ML estimates for materials that may not exist (not first-principles results):

[ML-r2SCAN+rVV10] orthorhombic Fr₂ZnTe₂ (Ibam): formation enthalpy with spin-orbit coupling = -1.0 eV atom⁻¹
[ML-DFT-r2SCAN] trigonal RbNbTeO₆ (P-31c): formation enthalpy with spin-orbit coupling = -2.0 eV atom⁻¹
[ML-r2SCAN+U] tetragonal CrZrIrLa₆ (P4₂nm): formation enthalpy with spin-orbit coupling = -0.2 eV atom⁻¹
[ML-DFT-r2SCAN] monoclinic Ti₂RhIrAs₂ (Pm): formation enthalpy with spin-orbit coupling = -1.0 eV atom⁻¹
[ML-r2SCAN+rVV10] tetragonal Li₆TaNbS₈ (P-4m2): formation enthalpy with spin-orbit coupling = -1.3 eV atom⁻¹
[ML-DFT-r2SCAN] orthorhombic Ba₃Au₂Ti₉ (Immm): formation enthalpy with spin-orbit coupling = 0.0 eV atom⁻¹
[ML-DFT-r2SCAN] triclinic TmTa₂AlMo₂Au₄ (P1): formation enthalpy with spin-orbit coupling = -0.4 eV atom⁻¹
[ML-r2SCAN+U] NiPt2N6 (P-31m): formation enthalpy with spin-orbit coupling = 0.2 eV atom⁻¹